Predictions of a model fitted to DFT for real and hypothetical materials (not simulated directly).

Al1 S3 Si1 in Cmc21, orthorhombic, neutral sulfur vacancy defect, S-rich; ML-r2SCAN; ΔEf 2.58 eV
NdLaBi in I4/mmm, neutral La vacancy, La-rich; ML-r2SCAN; ΔEf 1.36 eV
Hf2 O1 in P-3m1, trigonal, neutral oxygen vacancy defect, O-rich; ML-r2SCAN; ΔEf 5.71 eV
As1 Rh1 Zr2 in P21/m, monoclinic, neutral zirconium vacancy defect, Zr-rich; ML-r2SCAN; ΔEf 3.22 eV
C3 Li4 in C2/m, monoclinic, neutral carbon vacancy defect, C-rich; ML-r2SCAN; ΔEf 1.87 eV
Ga1 La3 Sc4 in P4/mmm, tetragonal, neutral gallium vacancy defect, Ga-rich; ML-r2SCAN; ΔEf 2.27 eV
Sr6Al3Bi2AsO18 in Cc, neutral O vacancy, O-rich; ML-r2SCAN; ΔEf 1.18 eV
Ba2Mg2Zn2B3As4N3 in P-1, neutral N vacancy, N-rich; ML-r2SCAN; ΔEf 6.84 eV
ZnTa2O6 in Pbcn, neutral Ta vacancy, Ta-rich; ML-r2SCAN; ΔEf 15.35 eV
Fe6 Ga6 Mn1 in P6/mmm, hexagonal, neutral manganese vacancy defect, Mn-rich; ML-r2SCAN; ΔEf 1.00 eV
ZnLuGaO4 in R3m, neutral O vacancy, O-rich; ML-r2SCAN; ΔEf 4.86 eV
C4 Fe1 La2 in Ibam, orthorhombic, neutral iron vacancy defect, Fe-rich; ML-r2SCAN; ΔEf 1.55 eV